Machine-learning estimates, not calculations

{"formula": "zinc-blende Si₀.₅Ge₀.₅", "sg": "F4̄3m", "case": "Pt dopant on a Si site next to a Sc dopant on a Ge site (Pt_Si–Sc_Ge), long-range-ordered alloy", "xc": "ML-predicted HSE06", "binding energy E_b for neutral defects (> 0 is attractive) [eV]": 1.03}
{"formula": "2H-MoS₂", "case": "Cl dopant on a S site next to a Ga dopant on a Mo site (Cl_S–Ga_Mo)", "xc": "estimated HSE06", "remark": "shallow levels aren't counted", "E_CBM - E(-1/0) [eV]": 1.39}
{"formula": "GaN", "case": "Ga vacancy next to a N interstitial (V_Ga–Nᵢ)", "xc": "ML-HSE06", "binding energy E_b for V_Ga (q = -1) + Nᵢ (q = +1) ⇌ (V_Ga-Nᵢ) (q = 0) (> 0 is attractive) [eV]": 4.23}
{"formula": "cubic Sc₂O₃", "case": "Cd dopant on a Sc site next to a Mg dopant on a Sc site (Cd_Sc–Mg_Sc)", "xc": "ML-HSE06", "remark": "shallow levels aren't counted", "E(0/+1) - E_VBM [eV]": 0.54}
{"formula": "diamond cubic Si", "sg": "Fd-3m", "case": "Be on Si's site next to interstitial Fe", "xc": "ML-HSE06", "binding energy E_b for Be_Si (q = -2) + Feᵢ (q = +1) ⇌ (Be_Si-Feᵢ) (q = -1) (> 0 is attractive) [eV]": 1.2}
{"formula": "zinc-blende BAs", "case": "vacancy-mediated Na diffusion on the B sublattice, +1 charge state", "xc": "ML-r2SCAN", "migration barrier [eV]": 3.62}
{"formula": "α-SnO", "sg": "P4/nmm", "case": "Ag on Sn's site next to N on O's site", "xc": "ML-predicted HSE06", "binding energy E_b for E_F at the CBM (> 0 is attractive) [eV]": -0.24}
{"formula": "Si2N2O", "sg": "Cmc21", "case": "interstitial K next to interstitial Mn", "xc": "surrogate HSE06", "remark": "shallow levels aren't counted", "E(-1/0) - E_VBM [eV]": 5.84}